Estimates, from a fitted model

For each compound: ML-estimated E_g [eV]; ML-estimated static dielectric constant; ML-estimated bulk modulus B [GPa]
Na2Fe2GeS6: 1.68 9 29.5
Tb8S2.12Te12.88: 0.56 20 64
SnFeGeO4: 2.17 14 72
Ag3As0.8Sb0.2S3 (R3c, rhombohedral): 2.04 23 28.4
CsHoSiSe4 (P212121, orthorhombic): 2.67 10 21.9
Ba0.92Sr0.08PdS2: 1.21 18 43.6
La3YS5Br2: 2.94 16 53
AgMgP: 0.84 22 76
Cd2Al2S2Se3: 2.71 10 43.2
Tl1.84Cu0.16GeS2Se (Imm2, orthorhombic): 1.46 23 24.2
Ba4Y2Sb2Au2O15: 2.58 14 113
ZnGe2(SP)2: 1.97 11 54
KAl2Ag3Te5: 1.85 11 28.5
NdIrSe2O: 0.66 21 100
HgTe0.25S0.75: 0.55 21 55
ZrCu3(TeCl3)2: 1.65 10 27.6
CaBiBrO2: 3.45 14 44.8
fergusonite ErNbO4: 4.92 18 182
Sr8.007Ge1.963Sn0.08Bi7.949Se24: 0.71 53 40.9
HgSnS2: 1.52 22 26.9
K0.6Tl1.4SeI6: 1.37 12 13.7
Cu14GeW3Se18: 1.39 9 48.0
InHg4As4.86Br1.14: 1.09 21 37.8
K2GeIr0.1PbO3.9: 3.14 11 41.0
Ge4As3: 0.88 28 49.0
SrZn6Sb8: 0.40 25 52
P0.04N0.96: 6.08 2.9 3.84
Lu0.2Dy0.8VO4: 3.65 11 134
Cs2Cr3CuTe6: 0.44 13 34.1
W0.96S0.04O2: 1.13 19 252
Cd2In2S5: 2.50 13 56
Tl2Cd2PdCl8: 2.47 9 21.3